Wherever a method is named below, the value is a machine-learned estimate of what it would give, not a calculation or measurement. Some random noise has been added.

Density functional theory with ML-HSE06 puts the E_bind (neutral defects, positive if bound) for a pair made of a silicon-for-oxygen substitution and the lithium interstitial in rutile titania at 0.4 eV.
The ML-HSE06 value of the pairing energy (positive = bound) for neutral defects for a pair made of As replacing Ge and interstitial Cl in α-quartz germanium dioxide is 3.9 eV.
We consider an As_O-Al_i pair in MgO (magnesium oxide) (Fm-3m), for which the ML-HSE06 binding energy (positive if they attract) (between neutral defects) is 6.1 eV.
ML-HSE06 predicts the pair binding energy (energy released on pairing) for neutral pair from neutral constituents for a vacancy of W next to Cu on W's site in 2H-WSe2 (P63/mmc) to be 0.7 eV.
The ML-HSE06 prediction for the association energy (neutral defects, positive means attraction) of Bi_Ga-N_O in beta-Ga₂O₃ (C2/m, no. 12) is about 3.09 eV.
The table lists the ML-HSE06 defect-defect binding energy for the 1NN complex of a single Mo vacancy with O at a site normally held by Mo in MoTe2 monolayer (remark: all defects neutral) as 0.87 eV.
Entry for interstitial O next to interstitial O in theta-Al2O3 (C2/m): ML-HSE06 binding energy Eb (energy released on pairing) for neutral pair from neutral constituents = 0.97 eV.
When the F-Mn pair (FC–MnSi) in 4H-SiC is treated with ML-HSE06, the binding energy (positive if they attract) (between neutral defects) is 2.6 eV.
The entry for a tellurium-site vacancy next to tungsten at an interstitial site (V_Te–W_i) in zinc-blende TeZn records the ML-HSE06 pairing energy (neutral defects, energy cost of separating the pair) as about 1.55 eV.
Entry for substitutional chlorine on the arsenic site complexed with a titanium interstitial defect (Cl_As–Ti_i) in B3 AlAs: ML-HSE06 binding energy (positive if they attract) (between neutral defects) = 0.4 eV.
Question: For the Zrᵢ–V_S pair in 2H-WS₂, what is the E_bind for neutral defects (isolated defects minus complex) in ML-HSE06? Answer: about 2.6 eV.
For a defect pair in WSe2 monolayer with an added F atom on top of the layer next to the Au adatom, the pairing energy (isolated neutral defects minus neutral pair, positive if bound) at the ML-HSE06 level of theory is 3.1 eV.
The E_bind for neutral pair from neutral constituents (positive means attraction) that ML-HSE06 assigns to a pair made of the Ag interstitial and the Li interstitial in gallium(III) antimonide is about 0.4 eV.
For a Si vacancy defect neighboring a Si vacancy defect in zirconium silicate (I4<sub>1</sub>/amd, no. 141), we find the ML-HSE06 binding energy (neutral pair from neutral constituents, positive means attraction) to be 2.5 eV.
ML-HSE06 predicts the binding energy (positive if they attract) (between neutral defects) for Na in an interstitial position neighboring Al in an interstitial position (Na(i)–Al(i)) in 2H-tungsten disulfide (P6_3/mmc, #194) to be 1.0 eV.
